Task: estimate the ML-HSE06 result for BiAl3Te3 [Cmc2_1].
Answer: electronic contribution to the dielectric constant 8.3

Q: What does ML-r²SCAN give for Tm2ZnAg2GeO7 [C2/c]?
A: The r2SCAN electronic dielectric constant is 4.43.

Task: estimate the ML-HSE06 result for NbV3O6 [R3].
Answer: electronic contribution to the dielectric constant 8.8

Task: estimate the ML-r²SCAN result for CsHgScTe3 [Cmcm].
Answer: r2SCAN electronic dielectric constant 7.83

Task: estimate the ML-HSE06 result for Al2SnO(BO3)2 [R32].
Answer: electronic contribution to the dielectric constant 2.79

Q: What does ML-r2SCAN and r2SCAN+rVV10 give for Ba2CaAs2 [Ibam]?
A: The electronic contribution to the dielectric constant is 7.58.

Task: estimate the ML-r²SCAN result for ScOF [P4/nmm].
Answer: r2SCAN electronic dielectric constant 3.63

Task: estimate the ML-PBEsol result for GaAl3N4 [I-42m].
Answer: electronic contribution to the dielectric constant 4.81

Task: estimate the ML-r2SCANh result for RaSn6O13 [P-1].
Answer: electronic contribution to the dielectric constant 3.63

Q: What does ML-HSE06 give for MnGe4H8C2S2N6 [P-1]?
A: The electronic contribution to the dielectric constant is 3.78.

Q: What does ML-r²SCAN give for Li9Mg4V3CdOF29 [P1]?
A: The r2SCAN electronic dielectric constant is 2.37.

Task: estimate the ML-r²SCAN result for RbAlF4 [P4/mbm].
Answer: r2SCAN electronic dielectric constant 2.01